Machine-learning estimates, not calculations

surrogate r2SCAN+rVV10 gives Pm-3m Ca3PN(100) on Pm-3m CsBr(110) an ideal work of separation (W_sep) of 0.38 J m-2.
surrogate r2SCAN+rVV10 gives B2 TiTc(110) with a cubic Nb3Ge(100) overlayer an ideal work of separation (W_sep) of 4.28 J m-2.
surrogate r2SCAN+rVV10 gives hexagonal HfB2(11-20) with a tetragonal Pd4Se(100) overlayer an ideal work of separation (W_sep) of 4.5 J m-2.
surrogate r2SCAN+rVV10 predicts that Fd-3m LaRu2(100) on Pbam Ru5Si3(010) has an ideal work of separation (W_sep) of 3.85 J m-2.
surrogate r2SCAN+rVV10 predicts that P-6m2 TaN(10-10) on P63/mmc Nb2AlC(0001) has an ideal work of separation (W_sep) of 4.1 J m-2.
surrogate r2SCAN+rVV10 predicts that cubic Cu3NbS4(110) with a cubic ZnS(100) overlayer has an ideal work of separation (W_sep) of 0.75 J m-2.
surrogate r2SCAN+rVV10 gives 4H SiC(0001)B with a loellingite FeAs2(001) overlayer an ideal work of separation (W_sep) of 2.99 J m-2.
surrogate r2SCAN+rVV10 predicts that rock-salt CdO(100) with an orthorhombic BaCl2(100) overlayer has an ideal work of separation (W_sep) of 0.44 J m-2.
surrogate r2SCAN+rVV10 predicts that tetragonal CoPt(001) with an orthorhombic LaRh(001) overlayer has an ideal work of separation (W_sep) of 3.5 J m-2.
surrogate r2SCAN+rVV10 gives I4/mmm NbPd3(112) on Im-3m Cs(110) an ideal work of separation (W_sep) of 1.17 J m-2.
surrogate r2SCAN+rVV10 predicts that Fm-3m Na2Te(111) on F-43m ErNiSb(110) has an ideal work of separation (W_sep) of 0.57 J m-2.
surrogate r2SCAN+rVV10 gives oP10-CrB4(001) with a tetragonal Ta2B(211) overlayer an ideal work of separation (W_sep) of 4.9 J m-2.